Surrogate-model predictions

ML-predicted DFT-r2SCAN predicts that Al migration by the vacancy mechanism in NiSi (space group Pnma) (orthorhombic, on Si's site, paired with a vacancy of Si) has a migration barrier of 1.65 eV.

ML-estimated DFT-HSE06 predicts that Cu migration by the vacancy mechanism in SiC (space group F-43m) (3C, on Si's site, paired with a vacancy of Si, charge +2) has a migration barrier of 4.48 eV.

estimated DFT-HSE06 gives migration of the yttrium interstitial in corundum Al2O3 (q = +3) a migration barrier of 3.76 eV.

ML-predicted DFT-HSE06 gives Vac_B-mediated Ge_B diffusion in zincblende BAs (q = -1) a migration barrier of 3.66 eV.

ML-predicted DFT-r2SCAN gives migration of the hafnium interstitial in garnet Y3Al5O12 (q = +2) a migration barrier of 1.21 eV.

ML-predicted DFT-HSE06 predicts that migration of the vanadium interstitial in tetragonal ZrO2 (q = +3) has a migration barrier of 2.16 eV.

ML-estimated DFT-HSE06 predicts that N migration by the vacancy mechanism in GaP (space group F-43m) (zinc-blende, on P's site, paired with a vacancy of P, charge -3) has a migration barrier of 2.82 eV.

surrogate DFT-r2SCAN predicts that Vac_Cd-mediated Zr_Cd diffusion in zincblende CdTe (q = 0) has a migration barrier of 1.33 eV.

estimated DFT-r2SCAN gives migration of the iron interstitial in monoclinic HfO2 (q = +1) a migration barrier of 2.93 eV.

ML-estimated DFT-HSE06 predicts that migration of the selenium interstitial in wurtzite GaN (q = 0) has a migration barrier of 1.34 eV.

surrogate DFT-r2SCAN gives migration of the antimony interstitial in α-quartz GeO2 (q = +5) a migration barrier of 1.67 eV.

ML-DFT-HSE06 gives migration of the gallium interstitial in zincblende ZnS (q = +3) a migration barrier of 1.4 eV.

surrogate DFT-r2SCAN gives migration of the molybdenum interstitial in zincblende ZnTe (q = +2) a migration barrier of 1.03 eV.

ML-predicted DFT-r2SCAN predicts that migration of the oxygen interstitial in diamond-cubic C (q = -2) has a migration barrier of 2.8 eV.

ML-estimated DFT-r2SCAN predicts that Vac_Rh-mediated Ca_Rh diffusion in fcc Rh has a migration barrier of 1.94 eV.

estimated DFT-HSE06 predicts that migration of the palladium interstitial in zircon-type ZrSiO4 (q = 0) has a migration barrier of 0.13 eV.